Machine-learning estimates, not calculations

ML-HSE06 gives the Ga_i-Li_i complex in β-Ga2O3 a binding energy (positive if they attract) (Ga_i(+1) + Li_i(+1) + 2 e⁻ → Ga_i–Li_i(0)) of -0.02 eV.
ML-HSE06 predicts that a Ca_Al substitution paired with a Na atom occupying an Al site in wurtzite AlN has a binding energy (positive if they attract) (Fermi level at the valence band's top) of 0.4 eV.